Machine-learning estimates, not calculations

We ran estimated r2SCAN+rVV10 on Fm-3m Li2Te(110) on I4/mmm Ca4P2O(001) and found that its ideal work of separation is 0.72 J/m². We ran estimated r2SCAN+rVV10 on BiF3(010) (Pnma) covered by TaN(100) (Fm-3m) (remark: this method failed a lab check: work of separation) and found that its ideal work of separation is 1.8 J/m².